* a-SiO$_2$/a-HfO$_2$ interface with Yb–Ba oxide interlayer (cation ratio 75:25): ML-DFT (r2SCAN) (remark: a learned potential made the glass; this method failed a lab check; the HfO2 is largely crystalline) ΔV$_{th}$ -0.629 V
* Ba$_2$CaBi$_2$ (Cmc2$_1$), terbium atom occupying a barium lattice site: ML-DD-RSH-CAM (remark: further charges may be stable; 4f levels left out) (1+/0) donor level above the valence band 1.54 eV
* BaBi$_2$Nb$_2$O$_9$ (BBN) (Cmc2$_1$): ML-DFT (r2SCAN) (remark: without LO-TO splitting) top zone-centre optical mode 897 cm⁻¹
* BaY$_2$S$_4$ (Cmcm): ML-r2SCAN+rVV10 G-modulus 32.9 GPa
* Ba$_3$SrTi$_4$Ag$_8$S$_{16}$ (P$\bar{1}$): ML-DFT (r2SCAN) effective mass of a hole (m*$_h$) 1.27 m_e
* BeGeP2 (I-42d), Sb on Ge's site: ML-r2SCAN with HSE06 band edges (remark: further charges may be stable) (1+/0) donor level above the valence band 1.49 eV
* film of palladium(100) (Fm$\bar{3}$m) on zinc aluminum selenide (001) (I$\bar{4}$), coincidence cell 2: ML-r2SCAN+rVV10 with HSE06 band edges (remark: this method failed a lab check) n-type SBH 1.77 eV
* Ca$_{12}$In$_7$As$_{14}$P (Pnnm), rhodium atom occupying a calcium lattice site, in the growth that favours it most: ML-r2SCAN+rVV10 with HSE06 band edges (remark: further charges may be stable) formation energy (E$_F$ = E$_g$/2) 1.86 eV
* Sr$_3$In$_2$MoO$_9$ (Immm): ML-DFT (r2SCAN) K$_0$ 142 GPa
* Mg$_8$Sn$_4$P (Pm$\bar{3}$m): ML-DFT (r2SCAN) E$_{form}$ -0.21 eV atom⁻¹
* amorphous Si75Ti18Sc7 oxynitride with 27% N: ML-DFT (r2SCAN) (remark: a learned potential made the glass) energy of formation -2.41 eV atom⁻¹
* indium(101) on potassium bromide (110): ML-r2SCAN+rVV10 with HSE06 band edges n-type SBH 2.18 eV
* KLi2TlTiO4 (Ima2): ML-r2SCAN+rVV10, quasi-harmonic to first order α$_V$/3 at room temperature (r2SCAN) 16.8 ×10⁻⁶ K⁻¹
* RbTbS$_2$ (R$\bar{3}$m): ML-r2SCAN+rVV10 K$_0$ 48.3 GPa
* Sc (scandium) (P6$_3$/mmc), dilute In solute: ML-DFT (r2SCAN) dissolution energy from the elemental solute -1.29 eV
* germanium/Al$_{0.25}$Ga$_{0.75}$As interface, strained to Ge (001): ML-HSE06 + SOC (remark: this method failed a lab check) valence-band offset (Ge minus Al$_{0.25}$Ga$_{0.75}$As) 0.70 eV